Si/Hg0.1875Zn0.8125S0.5Se0.5 on Si(110)
functional: ML-HSE06 with spin–orbit coupling
remark: this method failed a lab check
valence band offset Ev(Si) − Ev(Hg0.1875Zn0.8125S0.5Se0.5): 0.58 eV

interface of Zn0.5625Mg0.4375Se0.0625Te0.9375 with AlAsSb (Sb fraction 0.9375) on GaSb(001)
functional: ML-HSE06 with spin–orbit coupling
remark: this method failed a lab check
valence band offset Ev(Zn0.5625Mg0.4375Se0.0625Te0.9375) − Ev(AlAs0.0625Sb0.9375): -0.72 eV

interface of Hg0.125Cd0.875S0.9375Se0.0625 with In0.25Al0.6875Ga0.0625As on InP(001)
functional: ML-HSE06 with spin–orbit coupling
remark: this method failed a lab check
valence band offset Ev(Hg0.125Cd0.875S0.9375Se0.0625) − Ev(In0.25Al0.6875Ga0.0625As): -0.97 eV

interface of GaAsSb (Sb fraction 0.0625) with AlAsSb (Sb fraction 0.1875) on In0.25Ga0.75As(001)
functional: ML-HSE06 with spin–orbit coupling
remark: this method failed a lab check
valence band offset Ev(GaAs0.9375Sb0.0625) − Ev(AlAs0.8125Sb0.1875): 0.41 eV

Si0.59375Ge0.28125Sn0.125/AlAs0.75P0.25 on Ge(110)
functional: ML-HSE06 with spin–orbit coupling
remark: this method failed a lab check
valence band offset Ev(Si0.59375Ge0.28125Sn0.125) − Ev(AlAs0.75P0.25): 0.99 eV

Mg0.0625Zn0.9375O/GaN on Cd0.25Zn0.75O(0001)
functional: ML-HSE06 with spin–orbit coupling
remark: this method failed a lab check
valence band offset Ev(Mg0.0625Zn0.9375O) − Ev(GaN): -0.10 eV

In0.5Al0.5As/CdS0.6875Se0.25Te0.0625 on InP(001)
functional: ML-HSE06 with spin–orbit coupling
remark: this method failed a lab check
valence band offset Ev(In0.5Al0.5As) − Ev(CdS0.6875Se0.25Te0.0625): 0.70 eV

interface of AlGaSb (Al fraction 0.5625) with In0.5Ga0.5As0.5625P0.4375 on InP(110)
functional: ML-HSE06 with spin–orbit coupling
remark: this method failed a lab check
valence band offset Ev(Al0.5625Ga0.4375Sb) − Ev(In0.5Ga0.5As0.5625P0.4375): 0.79 eV

interface of AlN with InAlN (In fraction 0.25) on AlN(0001)
functional: ML-HSE06 with spin–orbit coupling
remark: this method failed a lab check
valence band offset Ev(AlN) − Ev(In0.25Al0.75N): -0.67 eV

interface of In0.5Ga0.5As0.5625Sb0.4375 with HgZnTe (Hg fraction 0.1875) on GaSb(001)
functional: ML-HSE06 with spin–orbit coupling
remark: this method failed a lab check
valence band offset Ev(In0.5Ga0.5As0.5625Sb0.4375) − Ev(Hg0.1875Zn0.8125Te): 0.28 eV

interface of In0.625Ga0.375As0.6875P0.3125 with In0.6875Al0.1875Ga0.125As on In0.25Al0.75Sb(110)
functional: ML-HSE06 with spin–orbit coupling
remark: this method failed a lab check
valence band offset Ev(In0.625Ga0.375As0.6875P0.3125) − Ev(In0.6875Al0.1875Ga0.125As): 0.06 eV

interface of InGaAs (In fraction 0.25) with InGaP (In fraction 0.75) on In0.75Al0.25As(001)
functional: ML-HSE06 with spin–orbit coupling
remark: this method failed a lab check
valence band offset Ev(In0.25Ga0.75As) − Ev(In0.75Ga0.25P): 0.41 eV

interface of In0.25Ga0.75As0.625Sb0.375 with AlGaSb (Al fraction 0.5625) on InP(001)
functional: ML-HSE06 with spin–orbit coupling
remark: this method failed a lab check
valence band offset Ev(In0.25Ga0.75As0.625Sb0.375) − Ev(Al0.5625Ga0.4375Sb): -0.23 eV

interface of GaSb with AlGaN (Al fraction 0.4375) on GaN(0001)
functional: ML-HSE06 with spin–orbit coupling
remark: this method failed a lab check
valence band offset Ev(GaSb) − Ev(Al0.4375Ga0.5625N): 2.31 eV

interface of Si0.1875Ge0.78125Sn0.03125 with GeSn (Sn fraction 0.03125) on GaAs(001)
functional: ML-HSE06 with spin–orbit coupling
remark: this method failed a lab check
valence band offset Ev(Si0.1875Ge0.78125Sn0.03125) − Ev(Ge0.96875Sn0.03125): -0.18 eV

interface of Ge with ZnMgS (Zn fraction 0.125) on Al0.5625Ga0.4375Sb(001)
functional: ML-HSE06 with spin–orbit coupling
remark: this method failed a lab check
valence band offset Ev(Ge) − Ev(Zn0.125Mg0.875S): 2.32 eV

GaP/In0.125Al0.875P on AlAs0.875Sb0.125(001)
functional: ML-HSE06 with spin–orbit coupling
remark: this method failed a lab check
valence band offset Ev(GaP) − Ev(In0.125Al0.875P): 0.55 eV

interface of GaAs with InGaP (In fraction 0.625) on InAs(001)
functional: ML-HSE06 with spin–orbit coupling
remark: this method failed a lab check
valence band offset Ev(GaAs) − Ev(In0.625Ga0.375P): 0.41 eV

Al0.25Ga0.75N/In0.0625Al0.625Ga0.3125N on Al0.25Ga0.75N(0001)
functional: ML-HSE06 with spin–orbit coupling
remark: this method failed a lab check
valence band offset Ev(Al0.25Ga0.75N) − Ev(In0.0625Al0.625Ga0.3125N): 0.18 eV

interface of Cd0.4375Mg0.5625S0.5Se0.5 with AlGaAs (Al fraction 0.375) on Al0.875Ga0.125As(110)
functional: ML-HSE06 with spin–orbit coupling
remark: this method failed a lab check
valence band offset Ev(Cd0.4375Mg0.5625S0.5Se0.5) − Ev(Al0.375Ga0.625As): -1.39 eV

interface of Al0.5625Ga0.4375As0.9375P0.0625 with In0.25Al0.5625Ga0.1875As0.75P0.25 on GaAs(001)
functional: ML-HSE06 with spin–orbit coupling
remark: this method failed a lab check
valence band offset Ev(Al0.5625Ga0.4375As0.9375P0.0625) − Ev(In0.25Al0.5625Ga0.1875As0.75P0.25): 0.02 eV

interface of AlGaN (Al fraction 0.3125) with In0.125Al0.1875Ga0.6875N on GaN(0001)
functional: ML-HSE06 with spin–orbit coupling
remark: this method failed a lab check
valence band offset Ev(Al0.3125Ga0.6875N) − Ev(In0.125Al0.1875Ga0.6875N): -0.25 eV

interface of AlSb with In0.1875Al0.3125Ga0.5Sb on InAs0.8125Sb0.1875(110)
functional: ML-HSE06 with spin–orbit coupling
remark: this method failed a lab check
valence band offset Ev(AlSb) − Ev(In0.1875Al0.3125Ga0.5Sb): -0.36 eV

interface of In0.1875Al0.375Ga0.4375P with In0.375Ga0.625As0.5625P0.4375 on GaAs(001)
functional: ML-HSE06 with spin–orbit coupling
remark: this method failed a lab check
valence band offset Ev(In0.1875Al0.375Ga0.4375P) − Ev(In0.375Ga0.625As0.5625P0.4375): -0.47 eV